Properties predicted by machine learning for real and hypothetical materials (not simulated directly).

Calculations on Al2O3 with a crystalline CaNbN2 overlayer with ML-DFT (r2SCAN) (remark: a learned potential made the glass) yield a rigid work of separation of 1.82 J m-2.
Calculations on a neutral Ca vacancy in Ca(O2)Cl2 [C2/m] (Ca-rich) with ML-r²SCAN+rVV10 yield a formation energy of 10.07 eV.
With ML-DFT (r2SCAN), we obtain for AgCu$_{17}$La$_3$P$_6$ [C2/m] an unscreened plasma frequency of 2.99 eV.
With ML-DFT (r2SCAN), we obtain for Al$_5$RbCSe$_6$ [F$\bar{4}$3m] an electronic part of the relative permittivity (ε$_{el}$) of 5.63.
With ML-DFT (r2SCAN), we obtain for the Al(N) alloy at 650 K a Gibbs energy of GB segregation of -0.34 eV.
With ML-DFT (r2SCAN), we obtain for Pt$_5$Ge [Cmmm] an E$_{form}$ of -0.15 eV atom⁻¹.
Calculations on Ga$_4$In$_3$CuBa$_2$ [P$\bar{4}$m2] with ML-DFT (r2SCAN) yield an unscreened plasma frequency of 4.11 eV.
Calculations on P$\bar{3}$m1 MgBr$_2$ (0001) on top of F$\bar{4}$3m BeSe (100) with ML-r²SCAN+rVV10 (remark: this method failed a lab check) yield a work of separation per unit area of 0.22 J m-2.
With ML-HSE06 + SOC, we obtain for In0.125Al0.8125Ga0.0625N/Al0.375Ga0.625N on GaN(0001) (remark: this method failed a lab check) a conduction band step from In$_{0.125}$Al$_{0.8125}$Ga$_{0.0625}$N to Al$_{0.375}$Ga$_{0.625}$N of -0.14 eV.
Calculations on monolayer GeSe on an In (101) electrode with ML-r²SCAN+rVV10 yield an unrelaxed W$_{sep}$ of 0.54 J m-2.
Calculations on Er$_2$Na$_3$Br$_9$ [R$\bar{3}$c] with ML-r²SCAN+rVV10 (remark: without LO-TO splitting) yield a highest phonon wavenumber at q = 0 (without LO–TO splitting) of 211 cm⁻¹.
Calculations on the (201) surface of BaSi(AsO4)2 [C2/m] with ML-DFT (r2SCAN) yield an ionization potential of 7.56 eV.
Calculations on Sc$_2$BiTl$_3$S$_6$ [C2/m] with ML-HSE06 with spin-orbit coupling where it matters, averaged at 300 K, over all directions yield a HSE06 mean hole effective mass m$_h$* of 0.36 mₑ.
Calculations on a-SiBON (38.3 at.% Si, 1.2 at.% B, 24.8 at.% O and 35.7 at.% N) with ML-r²SCAN with HSE06's shift (remark: a learned potential made the glass; this method failed a lab check) yield an estimated optical gap E$_{opt}$ from Tauc extrapolation of 4.93 eV.
With ML-DFT (r2SCAN), we obtain for amorphous Zr44Mo27La23Hf6 oxide (remark: a learned potential made the glass) a low-frequency dielectric constant of 20.5.
Calculations on Zr-La-Al amorphous alloy (14 at.% La and 10 at.% Al, balance Zr) with ML-DFT (r2SCAN) (remark: a learned potential made the glass) yield a mass per unit volume of 6.23 g/cm3.